Estimated by a model fitted to DFT

| compound | symmetry | system | method | result |
|---|---|---|---|---|
| ZrSiO4 | I41/amd | complex formed by a Si-on-Zr antisite defect and a vanadium interstitial | ML-estimated hybrid DFT (HSE06) | E_bind (isolated defects minus complex) for (Si_Zr–vanadium_i)^{•••} formed from Si_Zr^{×} + vanadium_i^{•••} 1.7 eV |
| zinc-blende ZnSe | - | (La_Zn + N_i) complex | ML-predicted hybrid DFT (HSE06) | E_bind (isolated defects minus complex) for E_F at midgap 0.78 eV |
| wurtzite GaN | P63mc | Y on Ga's site next to interstitial F | estimated hybrid DFT (HSE06) | E_bind (isolated defects minus complex) for (Y_Ga–F_i)′ formed from Y_Ga^{×} + F_i′ 0.76 eV |
| zinc-blende GaSb | F-43m | interstitial Mn next to interstitial O | estimated hybrid DFT (HSE06) | E_bind (isolated defects minus complex) for neutral pair from neutral constituents 0.33 eV |
| InGaZnO4 | P2/m | (Ag_Ga + Ba_In) complex, ordered arrangement of the alloy atoms | surrogate hybrid DFT (HSE06) | E_bind (isolated defects minus complex) for (Ag_Ga–Ba_In)′′ formed from Ag_Ga′ + Ba_In′ -0.07 eV |
| zinc-blende InP | - | (Ba_In + Sc_In) complex | surrogate hybrid DFT (HSE06) | E_bind (isolated defects minus complex) for (Ba_In–Sc_In)′ formed from Ba_In′ + Sc_In^{×} 0.07 eV |
| baddeleyite-type HfO2 | - | (Sn_Hf + C_i) complex | estimated hybrid DFT (HSE06) | E_bind (isolated defects minus complex) for (Sn_Hf–C_i)^{•} formed from Sn_Hf^{×} + C_i^{•} 0.34 eV |
| molybdenite (MoS2) | P63/mmc | (Hf_Mo + Sr_Mo) complex | ML-hybrid DFT (HSE06) | E_bind (isolated defects minus complex) for (Hf_Mo–Sr_Mo)^{×} formed from Hf_Mo^{×} + Sr_Mo^{×} 0.92 eV |
| monoclinic ZrO2 | - | (C_O + W_Zr) complex | ML-estimated hybrid DFT (HSE06) | E_bind (isolated defects minus complex) for (C_O–W_Zr)^{••••••} formed from C_O^{••••} + W_Zr^{••} -0.52 eV |
| alpha-quartz SiO2 | P3221 | (C_O + K_Si) complex | ML-estimated hybrid DFT (HSE06) | E_bind (isolated defects minus complex) for (C_O–K_Si)′′′ formed from C_O^{×} + K_Si′′′ 0.6 eV |
| zinc-blende AlAs | F-43m | Fe on Al's site next to Sb on Al's site | ML-estimated hybrid DFT (HSE06) | E_bind (isolated defects minus complex) for E_F at the VBM 0.07 eV |
| anatase TiO2 | I41/amd | (Mn_Ti + Ni_i) complex | surrogate hybrid DFT (HSE06) | E_bind (isolated defects minus complex) for (Mn_Ti–Ni_i)′ formed from Mn_Ti′ + Ni_i^{×} 0.31 eV |
| h-BN | - | (In_B + K_B) complex | ML-estimated hybrid DFT (HSE06) | E_bind (isolated defects minus complex) for (In_B–K_B)′′ formed from In_B^{×} + K_B′′ 0.65 eV |
| B1 MgO | - | (Vac_O + Ni_i) complex | ML-hybrid DFT (HSE06) | E_bind (isolated defects minus complex) for (Vac_O–Ni_i)^{•••} formed from Vac_O^{••} + Ni_i^{•} -0.51 eV |
| α-Al2O3 | R-3c | (Cl_O + F_i) complex | estimated hybrid DFT (HSE06) | E_bind (isolated defects minus complex) for (Cl_O–F_i)^{×} formed from Cl_O^{•} + F_i′ 1.05 eV |
| β-Si3N4 | - | (Na_Si + P_N) complex | ML-predicted hybrid DFT (HSE06) | E_bind (isolated defects minus complex) for (Na_Si–P_N)′′ formed from Na_Si′′ + P_N^{×} 1.4 eV |
| ZnTe | F-43m | interstitial Cu next to interstitial N | ML-estimated hybrid DFT (HSE06) | E_bind (isolated defects minus complex) for neutral pair from neutral constituents 2.43 eV |
| wurtzite ZnO | P63mc | vacancy of Zn next to interstitial Mn | ML-predicted hybrid DFT (HSE06) | E_bind (isolated defects minus complex) for (Vac_Zn–Mn_i)^{•} formed from Vac_Zn′ + Mn_i^{••} 4.57 eV |
| 4H-SiC | - | (Bi_Si + F_C) complex | ML-hybrid DFT (HSE06) | E_bind (isolated defects minus complex) for (Bi_Si–F_C)^{×} formed from Bi_Si′ + F_C^{•} 2.5 eV |
| hexagonal La2O3 | P-3m1 | (Fe_La + Zr_La) complex | surrogate hybrid DFT (HSE06) | E_bind (isolated defects minus complex) for (Fe_La–Zr_La)′′′′ formed from Fe_La′′′ + Zr_La′ 0.23 eV |
| HfZrO4 | Pc | Ag on Zr's site next to Ti on Hf's site, an ordered alloy | ML-estimated hybrid DFT (HSE06) | E_bind (isolated defects minus complex) for neutral pair from neutral constituents 0.38 eV |
| CuAu-I ordered In0.5Ga0.5As | P-4m2 | (Mg_Ga + Zn_Ga) complex, ordered arrangement of the alloy atoms | ML-hybrid DFT (HSE06) | E_bind (isolated defects minus complex) for (Mg_Ga–Zn_Ga)′′ formed from Mg_Ga′ + Zn_Ga′ -0.31 eV |
| monoclinic Ga2O3 | - | (Cl_i + K_i) complex | ML-hybrid DFT (HSE06) | E_bind (isolated defects minus complex) for (Cl_i–K_i)^{••} formed from Cl_i^{•} + K_i^{•} -0.07 eV |
| zinc-blende GaAs | F-43m | (P_Ga + Sn_Ga) complex | ML-predicted hybrid DFT (HSE06) | E_bind (isolated defects minus complex) for (P_Ga–Sn_Ga)^{•} formed from P_Ga^{×} + Sn_Ga^{•} 0.21 eV |
| wurtzite AlN | P63mc | (C_N + K_i) complex | ML-predicted hybrid DFT (HSE06) | E_bind (isolated defects minus complex) for (C_N–K_i)^{••} formed from C_N^{•} + K_i^{•} -0.11 eV |
| bixbyite In2O3 | Ia-3 | (Ta_In + Fe_i) complex | surrogate hybrid DFT (HSE06) | E_bind (isolated defects minus complex) for E_F at midgap -1.3 eV |
| zinc-blende Si0.5Ge0.5 | - | (Ni_Si + Ge_i) complex, ordered arrangement of the alloy atoms | ML-estimated hybrid DFT (HSE06) | E_bind (isolated defects minus complex) for E_F at the VBM 0.85 eV |
| antiferrodistortive SrTiO3 | - | (B_Ti + Mo_Sr) complex | surrogate hybrid DFT (HSE06) | E_bind (isolated defects minus complex) for (B_Ti–Mo_Sr)^{×} formed from B_Ti′ + Mo_Sr^{•} 0.19 eV |
| rutile GeO2 | - | (Vac_O + Ni_i) complex | estimated hybrid DFT (HSE06) | E_bind (isolated defects minus complex) for E_F at the VBM -1.24 eV |
| cubic GaP | - | (Li_Ga + Si_Ga) complex | surrogate hybrid DFT (HSE06) | E_bind (isolated defects minus complex) for E_F at the VBM 0.39 eV |
| HfSiO4 | I41/amd | Ag on Si's site next to interstitial Be | ML-hybrid DFT (HSE06) | E_bind (isolated defects minus complex) for (Ag_Si–Be_i)^{×} formed from Ag_Si′′ + Be_i^{••} 2.7 eV |
| cubic Y2O3 | - | (Sc_Y + Se_O) complex | ML-hybrid DFT (HSE06) | E_bind (isolated defects minus complex) for (Sc_Y–Se_O)′′ formed from Sc_Y′ + Se_O′ 0.56 eV |